Surrogate-model predictions

- monoclinic HfO2 (P21/c), vacancy of O next to interstitial N: ML-predicted hybrid DFT (HSE06) (remark: shallow levels aren't counted) transition level above valence band (+4/+3) 1.29 eV